Estimated by a model fitted to DFT

Calculations on Tl(0001) in contact with WB(110) with estimated r²SCAN+rVV10 (remark: this method has passed no lab check, and failed one on pairs that react) yield a work of separation (WoS) of 1.46 J/m2.
Calculations on Pm-3m LuPd(100) on R-3c AlF3(01-12) with estimated r²SCAN+rVV10 (remark: this method failed a lab check: work of separation) yield a work of interfacial separation of 1.27 J/m2.